# Properties predicted by machine learning for materials that may not exist (not first-principles results)

ML-DFT (r2SCAN) predicts that PbAs2O6(10-11) (space group P6_3/mcm) has an ionization energy of 7.2 eV. ML-DFT (r2SCAN) predicts that LiNbAg6S5O9 (space group C2/c) (remark: without LO-TO splitting) has a top optical phonon of 976 cm-1. ML-DFT (r2SCAN) gives Mg33.6Sc7.9Y5.1O53.3 glass (remark: a learned potential made the glass) a formation energy of -3.0 eV/atom. ML-r2SCAN+rVV10 with HSE06 band edges predicts that P63/mmc C(0001) on R3m MoS2(0001) (remark: this method failed a lab check) has an electron barrier of 0.4 eV. ML-r2SCAN+rVV10 with HSE06 band edges gives a tetragonal CuBS2(103)/orthorhombic GeSe(100) heterostructure a valence offset (film less substrate) of -0.6 eV. ML-DFT (r2SCAN) predicts that SiO2/HfO2 (amorphous, oxide dipole layer with Na/Tl = 75/25) (remark: a learned potential made the glass; this method failed a lab check; the HfO2 is largely crystalline) has a threshold shift of -1.53 V. ML-r2SCAN and r2SCAN+rVV10 predicts that Ta2MoP4Se2S13 (space group P3m1) has a static permittivity of 9. ML-r2SCAN+rVV10 gives SiTeSe glass (atomic ratio Si:Te:Se = 50:35:15) (remark: a learned potential made the glass) a formation energy of 0.0 eV/atom. ML-hybrid DFT (HSE06) predicts that the F self-interstitial in strontium difluoride (space group Fm-3m) (remark: further charges may be stable) has a transition level above valence band (0/-1) of 1.8 eV. ML-DFT (r2SCAN) gives Sr6La9Ni3Te6As10 (space group P3_221) a bulk modulus of 56 GPa. ML-DFT (r2SCAN) gives a Pt3Te4/ZnO(000-1) Schottky junction an interface energy of 1.2 J/m². ML-r2SCAN with HSE06 band edges predicts that interstitial O in Ca6TiO8 (space group Fm-3m) (remark: further charges may be stable) has a transition level above valence band (+1/0) of 1.1 eV. ML-r2SCAN+U predicts that SrCo(SeO4)2 (space group R-3) (at 300 K) has an isotopically pure lattice thermal conductivity of 1.4 W/(m K). ML-DFT (r2SCAN) gives SrAg2GeS4 (space group I-42m) an estimated band gap of 0.8 eV. ML-r2SCAN+rVV10 predicts that Ga28.1In5.3W4.1O62.5 glass (remark: a learned potential made the glass) has a Young's modulus of 97 GPa. ML-hybrid DFT (HSE06) predicts that a Li-for-Ca substitution in Ca6HfO8 (space group Fm-3m) (remark: further charges may be stable) has a transition level above valence band (0/-1) of 0.7 eV.